Neural-network predictions (not calculations)

At the ML-r²SCAN+rVV10 with HSE06 band edges level, orthorhombic P2O5(100) on monoclinic Zn3Mo2O9(001) shows a VBO (film − the substrate) of -3.7 eV.
At the ML-DFT-r2SCAN level, Sc4CuIn3 (space group P4mm, no. 99) shows a plasma frequency of 3.2 eV.
According to ML-DFT-r2SCAN, Ag6Au5Sb (space group Cmmm, no. 65) has an estimated band gap E_g of 0.0 eV.
At the ML-r²SCAN+U level, GeTeO4 (space group P213, no. 198) shows a rigidity modulus of 25 GPa.
At the ML-DFT-r2SCAN level, amorphous Sb75La25 oxide (remark: a learned potential made the glass) shows a per-atom formation energy of -2.2 eV per atom.
At the ML-DFT-HSE06 level, the (5 1 1) surface plane of Li3AlHfO5 (space group Cm, no. 8) (from the bulk band edges) shows an ionization energy of 6.9 eV.
According to ML-r²SCAN+rVV10, cubic Xe(100) covered by orthorhombic V2B3(010), lattice match 2 (remark: this method failed a lab check) has a W_sep of 0.2 J/m2.
At the ML-DFT-HSE06 level, Y2TiMoO8 (space group I-4, no. 82) shows an estimated band gap E_g of 4.0 eV.